Estimates for ideal, clean interfaces

MgAg(100)/PtCoO₂(11-20) junction | ML-r2SCAN+rVV10 | work of separation: 2.97 J/m²
P63/m Nb3S4(10-10) on R-3m TlErS2(0001) | ML-r2SCAN+rVV10 (remark: this method failed a lab check: work of separation) | work of separation: 0.81 J/m²
SrAg₅(10-10)/WB(001) junction | ML-r2SCAN+rVV10 | work of separation: 2.24 J/m²
Ni₃B(011)/Ir₂Si(001) junction | ML-r2SCAN+rVV10 | work of separation: 4.82 J/m²
Rh(001) on top of rock salt-type BaO(001) | ML-r2SCAN+rVV10 (remark: this method failed a lab check: a work of adhesion's change between two substrates) | work of separation: 1.32 J/m²
FeCo(110)/ErMg(110) junction | ML-r2SCAN+rVV10 | work of separation: 3.3 J/m²
ScPdSb(110)/YPO₄(100) junction | ML-r2SCAN+rVV10 | work of separation: 1.47 J/m²
P-3m1 BaMg2As2(10-11) on I4/mmm Sr4As2O(110) | ML-r2SCAN+rVV10 | work of separation: 0.93 J/m²
TiH₂(101)/HoHg(100) junction | ML-r2SCAN+rVV10 | work of separation: 2.3 J/m²
Bi₂Sn₂O₇(110)/PbSe(110) junction | ML-r2SCAN+rVV10 | work of separation: 0.43 J/m²
TiW(110) [bcc (110)]/CaP(10-10) junction | ML-r2SCAN+rVV10 (remark: this method failed a lab check: work of separation) | work of separation: 2.73 J/m²
Y₂C₃(110)/LiI(110) junction | ML-r2SCAN+rVV10 (remark: this method failed a lab check: work of separation) | work of separation: 0.83 J/m²
ScSi(111)/ZrSiO₄(110) junction | ML-r2SCAN+rVV10 (remark: this method failed a lab check: work of separation) | work of separation: 1.1 J/m²
Cu(111) on Bi2O3(−101) (bismite structure) | ML-r2SCAN+rVV10 (remark: this method failed a lab check: a work of adhesion's change between two substrates) | work of separation: 0.87 J/m²
I4/m Zr5Te4(100) on P4/mmm MnPt(110) | ML-r2SCAN+rVV10 | work of separation: 1.76 J/m²
FeNi(001)/SrMoO₄(001) junction | ML-r2SCAN+rVV10 (remark: this method failed a lab check: work of separation) | work of separation: 1.57 J/m²